Q: What does an ML model of a dielectric-dependent hybrid + SOC give for the interface of LaYO3 with KSb0.75Ta0.25O3 on a (001) LaLuO3 substrate (remark: this method failed a lab check)?
A: The VBM of LaYO3 relative to KTa0.25Sb0.75O3 is 0.1 eV.